Machine-learning estimates for materials that may not exist:

BaTi2O4 (Pmmn) by ML-r²SCAN+U -> CBM effective mass 1.9 m_0